ML-r²SCAN predicts that CoNb on amorphous HfO2 (remark: a learned potential made the glass) has a W<sub>sep</sub> (unrelaxed) of 2.90 J/m2.

ML-r²SCAN gives the interface between Nb<sub>3</sub>Hf and Al<sub>2</sub>O<sub>3</sub> (remark: a learned potential made the glass) a W<sub>sep</sub> (unrelaxed) of 3.20 J/m2.

ML-r²SCAN predicts that the interface between Ni<sub>3</sub>Pt and HfO<sub>2</sub>, interfacial oxygen 7 nm⁻² (remark: a learned potential made the glass) has a W<sub>sep</sub> (unrelaxed) of 2.48 J/m2.

ML-r²SCAN gives the interface between Al<sub>3</sub>Ni and ZrO<sub>2</sub> (remark: a learned potential made the glass) a W<sub>sep</sub> (unrelaxed) of 1.92 J/m2.